Values estimated by a neural network for real and hypothetical materials (not calculations):

BaSeO2 (#15)
functional: ML-r²SCAN+rVV10 shifted to the HSE06 gap
predicted absorption onset relative to the band gap: 0.376 eV

CsLiSe (#129)
functional: ML-r²SCAN+rVV10 shifted to the HSE06 gap
predicted absorption onset relative to the band gap: 0.142 eV

SrNbSbO6 (P-31c)
functional: ML-r²SCAN shifted to the HSE06 gap
predicted absorption onset relative to the band gap: 0.394 eV

CsKWCl6 (#163)
functional: ML-r²SCAN+U shifted to the HSE06 gap
predicted absorption onset relative to the band gap: 0.639 eV

CaLaScO4 (Pca21)
functional: ML-r²SCAN shifted to the HSE06 gap
predicted absorption onset relative to the band gap: 0.421 eV

Cs2TlNaBr6 (#225)
functional: ML-r²SCAN+rVV10 shifted to the HSE06 gap
predicted absorption onset relative to the band gap: 0.350 eV

Li2TlFeO4 (P2/m)
functional: ML-r²SCAN+U shifted to the HSE06 gap
predicted absorption onset relative to the band gap: 0.687 eV

Sr3TeSe2 (#71)
functional: ML-r²SCAN+rVV10 shifted to the HSE06 gap
predicted absorption onset relative to the band gap: 0.642 eV

LiAuI2 (#166)
functional: ML-r²SCAN shifted to the HSE06 gap with spin–orbit coupling
predicted absorption onset relative to the band gap: 0.785 eV

Ra4InCoOs2O12 (P1)
functional: ML-r²SCAN shifted to the HSE06 gap
predicted absorption onset relative to the band gap: 0.101 eV

C12H8CdN8S2 (#2)
functional: ML-r²SCAN+rVV10 shifted to the HSE06 gap
predicted absorption onset relative to the band gap: 0.095 eV

TlGa13Te20 (#146)
functional: ML-r²SCAN+rVV10 shifted to the HSE06 gap
predicted absorption onset relative to the band gap: 0.200 eV